Estimates, from a fitted model

Columns: ML-estimated Debye temperature [K]; ML-estimated highest phonon frequency [cm⁻¹]; ML-estimated Young's modulus [gigapascals]; ML-estimated rigidity [GPa]; ML-estimated melting point [K]
NbSb, 341 233 178 70 1900
Ta3Os7, 345 207 388 148 3000
NaCoAs, 271 292 70 27.6 1100
P-3m1 Ba3Bi1.99Te0.01, 137 120 35.4 14.2 1500
CrN2, 1003 928 602 255 1900
HfBTe2, 228 567 86 35.0 1700
Sr6Ge2In, 203 154 38.9 15.8 1300
Sr2.7Ca0.3Li4Sb4, 253 339 63 27.2 1400
P4/mmm Pd5InSi, 308 308 171 61 1500
LuAlZnTe4, 185 285 44.3 17.8 1300
I4/mmm CaCu2As2, 279 222 82 30.7 1300
P-3m1 NaTe3.9Rh2S0.1, 171 234 49.6 19.0 1100
Ti2Fe, 432 306 123 46.6 1600
LaSr0.28Ba0.72NiO4, 361 649 147 59 1800
LaAl0.19Ni4.81, 370 306 162 61 1600
Tl2Ir, 161 152 82 29.9 1000
Zr5BiSn2, 239 248 134 51 2000
Si0.78In0.22Te, 182 443 36.4 14.6 840
BaPd8As4, 222 228 94 34.0 1300
SrEr3Br9Cl2, 146 243 25.1 9.6 910
AlS2Cr, 387 451 100 38.9 1600
Ti0.1P0.9, 437 511 109 44.1 1000
SrMn2B2O8, 470 1183 115 45.7 1500
YIn0.96Ga0.04Pt, 221 197 98 36.2 1900